Rough figures, taken from calculations and perturbed at random.

Modelling the In<sub>0.25</sub>Ga<sub>0.75</sub>As/GaAs(001) heterojunction with an interfacial Cu interstitial (1.56·10¹⁴ at./cm²) with approximate HSE, one finds that the segregation energy from bulk In<sub>0.25</sub>Ga<sub>0.75</sub>As is 0.1 eV.
The approximate r²SCAN functional places the metastable acceptor level (0/-1) above E<sub>v</sub> for Be on C's site next to interstitial C in C (Fd-3m) (remark: Be_C–C_i(0) has rearranged away from the named sites) at 3.49 eV.
The approximate HSE number for the E<sub>bind</sub> (positive means attraction) for neutral pair from neutral constituents of a Sr-on-Hf substitution neighboring an Al-on-Hf substitution in polar orthorhombic HfO<sub>2</sub> (Pca2<sub>1</sub>, no. 29) (remark: the host may rearrange around Al_Hf–Sr_Hf(0)) is about 1.10 eV.
The acceptor level (0/-1) above E<sub>v</sub> that approximate HSE assigns to Cd on Ga's site next to P on N's site in wurtzite GaN (P63mc) (remark: Cd_Ga–P_N can rearrange into a lower defect) is 1.18 eV.
For an In-site vacancy neighboring a Ga-on-Zn antisite in ZnGaInO<sub>4</sub> (P2/m, no. 10, alloy in an ordered configuration) (remark: Ga_Zn–v_In can rearrange into a lower defect), we find the approximate r²SCAN ΔE relative to the closest pair (lowest found, q = -2, d = 4.85 Å) to be 0.17 eV.
Approximate r²SCAN predicts the ΔE relative to the closest pair (lowest found, q = -2, d = 4.4 Å) for a Ge-on-Zr substitution neighboring a C-on-O substitution in m-ZrO<sub>2</sub> to be 1.26 eV.
Next is the Sc–vacancy pair moving on the Ti sublattice in anatase TiO<sub>2</sub> (-5 charge state) (remark: The guest and the vacancy have formal charges of one sign, so they may repel, and be kept together only by the definition), where approximate r²SCAN puts the upper bound for the barrier height of long-range 3-D migration at about 2.17 eV.
Here the ΔE<sub>c</sub> (film relative to the substrate) for a SiO<sub>2</sub>(100) [P4<sub>1</sub>2<sub>1</sub>2]/SrIn<sub>2</sub>O<sub>4</sub>(001) [Pnma] junction is given by approximate r2SCAN+rVV10 with HSE06 band edges as 3.1 eV.
In this work, the 3D migration barrier for He<sub>i</sub> diffusion in bixbyite Y<sub>2</sub>O<sub>3</sub> (neutral) at the approximate r²SCAN level is 1.0 eV.
The approximate HSE data give the E<sub>bind</sub> (positive means attraction) for Sr<sub>Hf</sub>[-2] + V<sub>O</sub>[+1] → (Sr<sub>Hf</sub>–V<sub>O</sub>)[-1] for an O-site vacancy neighboring a Sr-on-Hf substitution in baddeleyite-type HfO<sub>2</sub> as 1.53 eV.
For substitutional Mg on the Ga or In site at the In<sub>0.5</sub>Ga<sub>0.5</sub>As/InP(001) heterointerface (1.43·10¹⁴ at./cm²), approximate r²SCAN gives the E(In site, 1st atomic layer of InP) − E(main interface site) as 0.04 eV.
Note on a Ca-on-Al substitution neighboring a Ca-on-Al substitution in α-Al<sub>2</sub>O<sub>3</sub>: E<sub>bind</sub> (positive means attraction) for neutral pair from neutral constituents with approximate HSE is 0.78 eV.
Question: For a Si-site vacancy neighboring a F-on-O substitution in sinoite (Si<sub>2</sub>N<sub>2</sub>O), what is the double acceptor level (-1/-2) above E<sub>v</sub> in approximate HSE? Answer: about 2.5 eV.
Note that the approximate r²SCAN segregation energy from bulk GaN for substitutional Be on the Al or Ga site at the AlN/GaN(0001) heterointerface (2.85·10¹⁴ at./cm²) is about 0.01 eV.
Q: What is the approximate r²SCAN acceptor level (0/-1) above E<sub>v</sub> for an In-site vacancy neighboring a Zn-on-In substitution in bixbyite In<sub>2</sub>O<sub>3</sub> (Ia-3, no. 206) (remark: the host may rearrange around Zn_In–v_In(0))? A: about 1.0 eV.
